YRh5 on InAlP2(110) / ML-r2SCAN / interfacial energy per unit area (γ$_{int}$) -1.3 J m⁻²
LaScO$_3$–KTaO$_3$ heterointerface, pseudomorphic on Ba$_{0.5}$Sr$_{0.5}$Hf$_{0.25}$Sn$_{0.75}$O$_3$(001) / an ML model of a dielectric-dependent hybrid+SOC (remark: this method failed a lab check) / valence-band edge of LaScO$_3$ above that of KTaO$_3$ -0.1 eV
ScRh$_3$/GaN(0001) interface / ML-r2SCAN / interfacial energy per unit area (γ$_{int}$) 0.9 J m⁻²
Al1 O2 Os2 V2 Zr7 [Imm2], (1 1 2) face / ML-r2SCAN / surface energy 2.1 J m⁻²